| Compound | Symmetry | Case | Functional | Remark | Result |
|---|---|---|---|---|---|
| AgCd2GaS4 | I-42m | In on Cd's site | ML-hybrid DFT (HSE06) | further charges may be stable | (+/0) CTL above the VBM 2.10 eV |
| crystalline IrRu gate on HfO2 | - | - | ML-DFT (r2SCAN) | a learned potential made the glass | work per unit area to separate the interface without relaxation 1.53 J m⁻² |
| NpAu3 | Pm-3m | - | ML-r²SCAN, from the Fermi surface | - | average plasma frequency ω_p 4.17 eV |
| LiZn2GaSe4 | I-42m | - | ML-DFT (r2SCAN) | - | ε_elec from r2SCAN 5.87 |
| RhSiS | P21/c, #14 | - | ML-r²SCAN+rVV10 | - | κ_L (avg., isotopically pure, 300 K, r2SCAN-BTE) 31.0 W/m-K |
| ScB12 on BeTe(001) | - | - | ML-DFT (r2SCAN) | - | specific interfacial energy 1.51 J m⁻² |
| amorphous Si0.32As0.15Te0.4S0.13 | - | - | ML-r²SCAN+rVV10 | a learned potential made the glass | elastic modulus 19.7 GPa |
| FeAuB | Cmcm, #63 | - | ML-DFT (PBEsol) | - | predicted band gap 0.00 eV |
| Be2Si3O8 | C2/m | - | ML-r²SCANh | without LO-TO splitting | highest-frequency Γ mode without LO–TO splitting 1003 1/cm |
| Ag2Cr3SbS8 | R-3m, #166 | - | ML-r²SCAN and r²SCAN+rVV10 | - | high-frequency relative permittivity 10.5 |
| TiP/O-terminated diamond(110) | - | - | ML-r²SCAN with HSE06 band edges | this method failed a lab check | barrier height Φ_Bn 3.22 eV |
| Ni(111) in contact with Ru-ended RuSi(111) | - | - | ML-r²SCAN+rVV10 | this method failed a lab check | interface separation energy 3.85 J m⁻² |